Machine-learning estimates, not calculations

1. TiS3(001)/RuGe(100): ML-r²SCAN+rVV10 work per unit area to separate the interface into two free surfaces 1.2 J/m2
2. Pm-3m VTc(111) on F-43m InP(110): ML-r²SCAN+rVV10 (remark: this method failed a lab check: work of separation) work per unit area to separate the interface into two free surfaces 2.9 J/m2